Output of a DFT surrogate for materials that may not exist (not first-principles results):

LaIrPtSi2 [P4/nmm] by ML-r²SCAN => plasma frequency 3.9 eV
ZrMoPt [Cmcm], (101) surface by ML-r2SCAN+rVV10 => work function 4.1 eV
PbTiO3/YAl0.5Lu0.5O3 on La0.5Bi0.5ScO3(001) by an ML model of a dielectric-dependent hybrid + spin-orbit coupling (remark: this method failed a lab check) => electron barrier from the first layer into the second 3.4 eV
intermetallic Ca3AuGa3 [C2/m, monoclinic] by ML-r²SCAN => shear modulus 25 GPa